Approximate values from a learned model

ML-r2SCAN+rVV10 with HSE06 band edges gives monolayer GaS on Rh(100) (remark: this method failed a lab check) a Schottky barrier to the conduction band of 1.05 eV. ML-r2SCAN+rVV10 with HSE06 band edges gives monolayer ZrSe2 on Mg(10-10) (remark: this method failed a lab check) a Schottky barrier to the conduction band of 0.21 eV. ML-r2SCAN+rVV10 with HSE06 band edges gives monolayer GaTe on Tl(0001) (remark: this method failed a lab check) a Schottky barrier to the conduction band of 0.34 eV. ML-r2SCAN+rVV10 with HSE06 band edges gives monolayer ZrSe2 on PtTe (remark: this method failed a lab check) a Schottky barrier to the conduction band of 0.24 eV. ML-r2SCAN+rVV10 with HSE06 band edges gives the nickel ditelluride/ML molybdenum diselenide junction (remark: this method failed a lab check) a Schottky barrier to the conduction band of 0.80 eV. ML-r2SCAN+rVV10 with HSE06 band edges gives the thallium(10-10)/ML gallium(II) sulfide junction (remark: this method failed a lab check) a Schottky barrier to the conduction band of 0.36 eV. ML-r2SCAN+rVV10 with HSE06 band edges gives the gold(100)/ML bismuth oxyiodide junction (remark: this method failed a lab check) a Schottky barrier to the conduction band of -0.31 eV. ML-r2SCAN+rVV10 with HSE06 band edges predicts that monolayer BiOCl on Ti(0001) (remark: this method failed a lab check) has a Schottky barrier to the conduction band of 0.70 eV. ML-r2SCAN+rVV10 with HSE06 band edges predicts that the Td-WTe2/ML arsenene junction (remark: this method failed a lab check) has a Schottky barrier to the conduction band of 1.18 eV. ML-r2SCAN+rVV10 with HSE06 band edges predicts that monolayer GaTe on ZrSiS (remark: this method failed a lab check) has a Schottky barrier to the conduction band of 1.21 eV. ML-r2SCAN+rVV10 with HSE06 band edges predicts that the thallium(0001)/ML bismuth oxychloride junction (remark: this method failed a lab check) has a Schottky barrier to the conduction band of -0.42 eV. ML-r2SCAN+rVV10 with HSE06 band edges predicts that the zirconium ditelluride/ML tin monoxide junction (remark: this method failed a lab check) has a Schottky barrier to the conduction band of 2.71 eV. ML-r2SCAN+rVV10 with HSE06 band edges predicts that the tantalum nitride (100)/ML tin diselenide junction (remark: this method failed a lab check) has a Schottky barrier to the conduction band of 0.06 eV. ML-r2SCAN+rVV10 with HSE06 band edges predicts that monolayer α-In2Se3 (octahedral In down) on Bi(0001) (remark: this method failed a lab check) has a Schottky barrier to the conduction band of -0.43 eV. ML-r2SCAN+rVV10 with HSE06 band edges predicts that the Ti2CCl2/ML gallium telluride junction (remark: this method failed a lab check) has a Schottky barrier to the conduction band of 1.13 eV. ML-r2SCAN+rVV10 with HSE06 band edges gives monolayer α-In2Se3 (octahedral In down) on TaN(100) (remark: this method failed a lab check) a Schottky barrier to the conduction band of -0.29 eV. ML-r2SCAN+rVV10 with HSE06 band edges predicts that monolayer PdSe2 on PtTe (remark: this method failed a lab check) has a Schottky barrier to the conduction band of 1.10 eV. ML-r2SCAN+rVV10 with HSE06 band edges gives the Td-MoTe2/ML zirconium diselenide junction (remark: this method failed a lab check) a Schottky barrier to the conduction band of 0.24 eV. ML-r2SCAN+rVV10 with HSE06 band edges predicts that the osmium(0001)/ML tin disulfide junction (remark: this method failed a lab check) has a Schottky barrier to the conduction band of 0.76 eV. ML-r2SCAN+rVV10 with HSE06 band edges gives the tantalum(111)/ML WSSe (S side down) junction (remark: this method failed a lab check) a Schottky barrier to the conduction band of 0.69 eV. ML-r2SCAN+rVV10 with HSE06 band edges predicts that the Td-WTe2/ML h-BN junction (remark: this method failed a lab check) has a Schottky barrier to the conduction band of 3.49 eV. ML-r2SCAN+rVV10 with HSE06 band edges gives monolayer ZrS2 on Ir(111) (remark: this method failed a lab check) a Schottky barrier to the conduction band of 0.67 eV. ML-r2SCAN+rVV10 with HSE06 band edges gives monolayer TiS3 on TiN(110) (remark: this method failed a lab check) a Schottky barrier to the conduction band of 0.16 eV. ML-r2SCAN+rVV10 with HSE06 band edges gives the Nb2CS2/ML tin diselenide junction (remark: this method failed a lab check) a Schottky barrier to the conduction band of 0.64 eV.